Machine-learning estimates, not calculations

{"formula": "wurtzite GaN", "sg": "P63mc", "case": "substitutional Si on the Ga sublattice next to a missing Ga atom", "xc": "ML-HSE06", "remark": "shallow levels aren't counted", "transition level above valence band (+1/0) [eV]": 0.96}
{"formula": "monoclinic HfO2", "sg": "P21/c", "case": "complex of Al on the Hf site and P in place of one Hf atom", "xc": "ML-predicted HSE06", "remark": "shallow levels aren't counted", "0/-2 level relative to the VBM [eV]": 4.3}
{"formula": "4H-SiC", "case": "substitutional Zn on the Si site and B substituting for Si side by side", "xc": "surrogate HSE06", "remark": "shallow levels aren't counted", "energy of the 0/-1 transition above the valence band top [eV]": 0.44}
{"formula": "Al2O3", "case": "As_O–V_O pair, q = -1, corundum", "xc": "ML-r2SCAN", "hopping barrier for long-range diffusion [eV]": 4.78}
{"formula": "MgO", "sg": "Fm-3m", "case": "migration of interstitial Sn, rock-salt, charge 0", "xc": "ML-predicted r2SCAN", "migration barrier [eV]": 0.62}
{"formula": "zinc-blende GaAs", "case": "Ga occupying one As site paired with one C atom in place of a host As atom at nearest-neighbour distance", "xc": "ML-predicted HSE06", "remark": "shallow levels aren't counted", "-2/-3 charge-state transition energy above the VBM [eV]": 1.07}